To the reader: each result here is what a machine-learned model estimates the named functional would give, not a calculation or measurement. Some random noise has been added.

ML-r2SCAN predicts the interface segregation energy (referenced to the dopant inside the semiconductor, negative if the best interface site attracts it) for one Cr atom in an interstitial position at an interface site in the RhSi/Ge(001) stack (remark: an idealized interface) to be -1.9 eV.
We report the ML-r2SCAN dopant segregation energy (best interface site relative to the semiconductor interior, negative if the interface is preferred) for Ti at an interstitial site at the plane of contact between TaRh3 (relaxed from COD 1537859) and Ge(110) (remark: an idealized interface) as -3.2 eV.
In ML-r2SCAN, the dopant segregation energy associated with a single Cr interstitial in the interfacial region of HfSi/SiGe(001) (remark: an idealized interface) is about -3.13 eV.
Note on Te on a host lattice site at an interface site in the Zn/Si(001) stack (remark: an idealized interface): interface segregation energy (lowest-energy interface site minus semiconductor bulk site) with ML-r2SCAN is -2.20 eV.
Based on ML-r2SCAN, the minimum segregation energy (interface minus semiconductor interior, at the most favourable site) for the Cu_i defect in the interfacial region of amorphous Sc0.8Y0.2O1.5/Si(001) (remark: an idealized interface; a learned potential made the glass) is estimated at about -0.71 eV.
In the ML-r2SCAN description of P on the Si sublattice at the junction of Au and Si(111) (remark: an idealized interface), the best-site segregation energy is -0.8 eV.
ML-r2SCAN puts the segregation energy (negative when the best interface site is more stable than a site inside the semiconductor) for the YSi/SiGe(110) heterointerface hosting one Be atom in place of a host Si atom (remark: an idealized interface) at -0.8 eV.
Checked the ML-r2SCAN segregation energy per atom (most stable interface position minus a position inside the semiconductor) for a single Nb interstitial at the interface of SiGe(001) with an overlayer of Na (remark: an idealized interface) and got -0.8 eV.
ML-r2SCAN predicts the segregation energy (best interface site versus semiconductor bulk, negative values favour pile-up) for the V5Si3/Ge(001) interface with Hf at an interstitial site (remark: an idealized interface) to be -2.9 eV.
